Crystal	Functional	Remark	Electron tunneling barrier [eV]
Sn₀.₈Ti₀.₂O₂ gate dielectric on 4H-SiC	ML-r2SCAN with hybrid band edges	a learned potential made the glass; this method failed a lab check	-1.48
Si₀.₇Ca₀.₃O₁.₇ gate dielectric on GaN	ML-r2SCAN with hybrid band edges	a learned potential made the glass; this method failed a lab check	3.34
Be₀.₅Hf₀.₅O₀.₉₁N₀.₃₉ gate dielectric on 4H-SiC	ML-r2SCAN with hybrid band edges	a learned potential made the glass; this method failed a lab check	0.54
Al₀.₅Sr₀.₅O₁.₀₇N₀.₁₂ gate dielectric on GaN	ML-r2SCAN with hybrid band edges	a learned potential made the glass; this method failed a lab check	1.73
P₀.₉Ca₀.₁O₂.₃₅ gate dielectric on Ge	ML-r2SCAN with hybrid band edges	a learned potential made the glass; this method failed a lab check	4.63
Ca₀.₉Al₀.₁O₁.₀₅ gate dielectric on AlGaAs₂	ML-r2SCAN with hybrid band edges	a learned potential made the glass; this method failed a lab check	0.91
amorphous Sn0.8Lu0.2O1.9 on 4H-SiC	ML-r2SCAN with hybrid band edges	a learned potential made the glass; this method failed a lab check	-1.77
amorphous B2Ca2O5 on monolayer WSe2	ML-r2SCAN with hybrid band edges	a learned potential made the glass; this method failed a lab check	2.82
amorphous Si0.7Ti0.3O2 on monolayer MoSe2	ML-r2SCAN with hybrid band edges	a learned potential made the glass; this method failed a lab check	1.08
N₀.₆Si₀.₄O₂.₃ gate dielectric on GaN	ML-r2SCAN with hybrid band edges	a learned potential made the glass; this method failed a lab check	2.76
Zr₀.₉Si₀.₁O₂ gate dielectric on GaN	ML-r2SCAN with hybrid band edges	a learned potential made the glass; this method failed a lab check	1.54
amorphous Nb0.5Nd0.5O1.22N0.52 on 4H-SiC	ML-r2SCAN with hybrid band edges	a learned potential made the glass; this method failed a lab check; 4f levels left out	-0.57
Ca₂Tm₂O₅ gate dielectric on Ge	ML-r2SCAN with hybrid band edges	a learned potential made the glass; this method failed a lab check; 4f levels left out	2.46
Y₀.₆Zr₀.₄O₁.₀₃N₀.₄₄ gate dielectric on 4H-SiC	ML-r2SCAN with hybrid band edges	a learned potential made the glass; this method failed a lab check	-0.17
SiO₁.₄₅N₀.₃₆ gate dielectric on InGaAs₂	ML-r2SCAN with hybrid band edges	a learned potential made the glass; this method failed a lab check	4.27
La₀.₇Ta₀.₃O₁.₈ gate dielectric on InAlAs₂	ML-r2SCAN with hybrid band edges	a learned potential made the glass; this method failed a lab check	1.89